These calculated values have been blurred a little, so none is exact

diamond cubic Si in Fd-3m, substitutional Pt neighboring a F interstitial defect (Pt_Si–F_i) by approximate HSE => binding energy (positive if they attract) (Pt_Si(-1) + F_i(+1) → Pt_Si–F_i(0)) 0.56 eV
m-HfO2, Ba substituting for Hf neighboring Sc substituting for Hf (Ba_Hf–Sc_Hf) by approximate HSE (remark: the host may rearrange around Ba_Hf–Sc_Hf(0); the host may rearrange around Ba_Hf–Sc_Hf(-1)) => transition level below conduction band (0/-1) 4.82 eV
monoclinic ZrO2, C substituting for O (C_O) by approximate HSE (remark: C_O(+6) may not be converged; the host may rearrange around C_O(+4)) => transition level above valence band (+6/+4) 2.46 eV